Estimated by a model fitted to DFT

{"formula": "4H-SiC", "case": "interstitial Cr next to interstitial K", "xc": "surrogate HSE06", "binding energy (positive if they attract) (between neutral defects) [eV]": 1.16}